Formula, Theory, Remark, Separation work [J/m²]
Rh(111) on LiYF4(112), ML-r2SCAN+rVV10, this method failed a lab check, 0.6
Sr(111) on rutile-type GeO2(110), ML-r2SCAN+rVV10, this method failed a lab check, 2.6